# ML estimates for materials that may not exist

With ML-DFT-r2SCAN, we obtain for Ga₂Pt₃Sr (space group P6/mmm, No. 191) a cohesive energy E_c including the spin-orbit interaction of 4.7 eV atom⁻¹.

With ML-r2SCAN+rVV10, we obtain for HgNaSb (space group Pnma, No. 62) a cohesive energy E_c including the spin-orbit interaction of 1.9 eV atom⁻¹.